Estimated by a model fitted to DFT

We ran ML-estimated r2SCAN+rVV10 on Pm-3m Pd3Sn(100) on P-3m1 TiS2(0001) (remark: this method failed a lab check: work of separation) and found that its work of separation per unit area is 1.73 J/m². We ran ML-estimated r2SCAN+rVV10 on WC (10-10) [P-6m2] deposited on CaS (100) [Fm-3m] (remark: this method failed a lab check: work of separation) and found that its work of separation per unit area is 0.65 J/m².